Machine-learning estimates, not calculations

With ML-predicted HSE, we obtain for a substitutional tin impurity complexed with a substitutional vanadium impurity in diamond cubic elemental silicon in Fd-3m, No. 227 an association energy (Sn_Si^× + vanadium_Si′ → (Sn_Si-vanadium_Si)′, positive = bound) of 0.1 eV. Calculations on the first-neighbour pair formed by one Y atom in place of a host Zr atom and the In_Zr substitutional defect in HfZrO4 in Pc (an ordered alloy) with estimated HSE06 yield a binding energy with pair and constituents neutral of 0.79 eV. With surrogate HSE06, we obtain for a nearest-neighbor pair of an O interstitial and Al replacing a B atom in cubic BAs in F-43m a binding energy of the complex formed via Al_B(0) + O_i(0) → Al_B–O_i(0) of 0.18 eV. Calculations on the first-neighbour pair formed by interstitial N and P at a site normally held by Ga in β-Ga2O3 with estimated HSE06 yield a fixed-charge binding energy for P_Ga(0) + N_i(-1) → P_Ga–N_i(-1) of 1.24 eV. Calculations on a single In atom replacing La next to Ca occupying one La site in hexagonal La2O3 with estimated HSE06 yield a binding energy (attraction positive) for Ca_La(-1) + In_La(-2) → Ca_La–In_La(-3) of -0.05 eV. Calculations on the nearest-neighbour configuration of an extra N atom between lattice sites and substitutional Zr on the Zn site in wurtzite ZnO with ML-estimated HSE06 yield a binding energy (attraction positive) for Zr_Zn(+2) + N_i(-1) → Zr_Zn–N_i(+1) of 1.81 eV. With estimated HSE06, we obtain for one Nb atom in place of a host Mo atom with substitutional Ba on the Mo site as its nearest neighbour in 2H-MoS2 in P63/mmc a neutral-state association energy of 0.56 eV. Calculations on the Sb_Al-Zn_La pair in rhombohedral LaAlO3 with ML-HSE06 yield a pair binding energy at total charge -3 of 0.64 eV.